Neural-network predictions for known or invented materials (not simulated directly):

With ML-r2SCAN, we obtain for NiGa on Ga2AsP(110) a specific interface energy γ$_i$ of 1.0 J m⁻².

With ML-r2SCAN, we obtain for the YGa$_6$–3C-SiC (001) interface a specific interface energy γ$_i$ of 1.4 J m⁻².

With ML-r2SCAN, we obtain for CoGa3 on Ga2AsP(001) a specific interface energy γ$_i$ of 0.9 J m⁻².

Calculations on the NiGe–ZnO (0001) interface with ML-r2SCAN yield a specific interface energy γ$_i$ of 1.4 J m⁻².

With ML-r2SCAN, we obtain for the IrSn$_2$–4H-SiC (000-1) interface a specific interface energy γ$_i$ of 1.5 J m⁻².

With ML-r2SCAN, we obtain for the Be–β-Ga$_2$O$_3$ (010) interface a specific interface energy γ$_i$ of -1.9 J m⁻².

With ML-r2SCAN, we obtain for the WRh$_3$–Ge (111) interface a specific interface energy γ$_i$ of 0.2 J m⁻².

Calculations on the Ni$_2$Ga$_3$–AlGaN$_2$ (0001) interface with ML-r2SCAN yield a specific interface energy γ$_i$ of 1.7 J m⁻².